ML-DFT (r2SCAN) predicts that SrCaMg6Te8 (Pbca) has an electronic contribution to the dielectric constant from r2SCAN of 5.65. ML-DFT (r2SCAN) gives Br6Rb2TeU (No. 225) a m_e* of 6.4 m0. ML-r2SCAN+rVV10 gives AtBr3K4 (No. 65) a hole effective mass of 2.22 m0. ML-DFT (r2SCAN) predicts that AsDyOZn (No. 166) (remark: 4f levels left out) has a predicted band gap of 1.17 eV. ML-r2SCAN+rVV10 predicts that P213 CoSi(111) on P63/mmc Tb(10-10) (remark: this method failed a lab check) has a work of separation W_sep of 3.96 J/m2. ML-r2SCAN+rVV10 with HSE06 band edges predicts that antifluorite Na2Te(110) contacted by hexagonal Zr(10-10), coincidence cell 2 (remark: this method failed a lab check) has a Schottky barrier Φ_n of 0.32 eV. ML-r2SCAN+U predicts that a (0001) slab of HfIn2O5 (No. 164) (from the bulk band edges) has an ionization potential of 7.53 eV. ML-r2SCAN with HSE06 band edges gives the HfSi/AlGaN2(0001) metal-semiconductor junction (remark: this method failed a lab check) a Schottky barrier Φ_n of 1.37 eV. ML-r2SCAN+U gives CoFeNb4O12 (No. 65) (300 K) a lattice contribution to thermal conductivity in the isotopically pure limit of 4.5 W/m·K. ML-DFT (r2SCAN) predicts that a (211) slab of Mg3SnTe (No. 221) has an ionization potential of 4.01 eV. ML-r2SCAN+rVV10 predicts that glassy GaTaOx (Ga:Ta = 84:16) (remark: a learned potential made the glass) has a ρ of 5.80 g/cm³. ML-r2SCAN with HSE06 band edges predicts that the YSn3/ZnO(10-10) metal-semiconductor junction (remark: this method failed a lab check) has a Schottky barrier Φ_n of -0.23 eV. ML-DFT (r2SCAN) gives CdInPSe (No. 31) an elastic shear modulus of 23.0 GPa. ML-r2SCAN+rVV10 predicts that the γ′-Cu3Al(100)/cubic MgS(100) interface (remark: this method failed a lab check) has a work of separation W_sep of 0.72 J/m2. ML-r2SCAN+rVV10 predicts that BaPtSe3 (No. 194) has a predicted band gap of 0.07 eV. ML-HSE06 + spin-orbit coupling gives In0.8125Ga0.1875As/InAs on InP(001) (remark: this method failed a lab check) a CBO (InAs − In0.8125Ga0.1875As) of -0.04 eV. ML-r2SCAN+U and HSE06 gives LuFe3(ScO3)4 (R32) a clamped-ion dielectric permittivity ε(∞) of 4.63. ML-r2SCAN with HSE06 band edges gives a zirconium atom occupying a scandium lattice site in S4Sc2Zn thiospinel (remark: further charges may be stable) a (0/1+) CTL above the VBM of 1.59 eV. ML-DFT (r2SCAN) gives Lu2Mg3O6 (Cmc21) a predicted band gap of 4.27 eV. ML-r2SCAN+rVV10 gives Bi12MgNi4 (No. 217) a predicted band gap of 0.00 eV. ML-hybrid DFT (HSE06) gives MnSe16TcW6 (No. 38) a predicted band gap of 0.18 eV. ML-r2SCAN+U predicts that perovskite dysprosium indate (300 K) has a lattice contribution to thermal conductivity in the isotopically pure limit of 2.19 W/m·K. ML-DFT (r2SCAN) gives the LaOs2/CdZnTe2(001) metal-semiconductor junction an interfacial energy of -0.89 J/m2. ML-r2SCAN+rVV10 predicts that single-layer h-BN/Re(0001) has a work per unit area to rigidly separate the interface of 0.89 J/m2.